Neural-network predictions (not calculations):

formula, functional, remark, ΦBp [eV]
film of CoSi2(111) (Fm-3m) on InF3(01-12) (R-3c), ML-r²SCAN+rVV10 with HSE06 band edges, this method failed a lab check, 5.60
"film of Ni2Si(001) (Pnma) on ZrO2(110) (Pca21), lattice match 3", ML-r²SCAN+rVV10 with HSE06 band edges, this method failed a lab check, 3.86